{"formula": "Au (gold)", "case": "Mn at infinite dilution", "xc": "ML-r2SCAN", "enthalpy of solution from the pure element [eV]": -0.88}
{"formula": "Mo (molybdenum)", "case": "Rh at infinite dilution", "xc": "ML-r2SCAN", "enthalpy of solution from the pure element [eV]": 0.60}
{"formula": "Nb (niobium metal)", "case": "Cu at infinite dilution", "xc": "ML-r2SCAN", "enthalpy of solution from the pure element [eV]": 0.46}
{"formula": "In (indium)", "sg": "I4/mmm", "case": "Cu at infinite dilution", "xc": "ML-r2SCAN", "enthalpy of solution from the pure element [eV]": 0.77}
{"formula": "C (carbon)", "sg": "P6_3/mmc", "case": "Zr at infinite dilution", "xc": "ML-r2SCAN+rVV10", "enthalpy of solution from the pure element [eV]": 5.09}
{"formula": "W (tungsten)", "case": "Sb at infinite dilution", "xc": "ML-r2SCAN", "enthalpy of solution from the pure element [eV]": 2.21}
{"formula": "Pt (platinum)", "case": "Ru at infinite dilution", "xc": "ML-r2SCAN", "enthalpy of solution from the pure element [eV]": -0.08}
{"formula": "Se (selenium)", "sg": "R-3m", "case": "Ge at infinite dilution", "xc": "ML-r2SCAN+rVV10", "enthalpy of solution from the pure element [eV]": -0.36}